Q: What does ML-r²SCAN give for Sc9In4Bi3Te20Se4 (space group No. 11) (remark: without LO-TO splitting)?
A: The maximum zone-center phonon frequency (no LO-TO splitting) is 267 cm-1.

Task: estimate the ML-r²SCAN+rVV10 result for Sr6Nb2O11 (space group P1) (remark: without LO-TO splitting).
Answer: maximum zone-center phonon frequency (no LO-TO splitting) 776 cm-1

Task: estimate the ML-r²SCAN+rVV10 result for ZnHg3Se4 (space group I-42m) (remark: without LO-TO splitting).
Answer: maximum zone-center phonon frequency (no LO-TO splitting) 203 cm-1

Task: estimate the ML-r²SCAN result for Ba3TeO6 (space group R-3) (remark: without LO-TO splitting).
Answer: maximum zone-center phonon frequency (no LO-TO splitting) 691 cm-1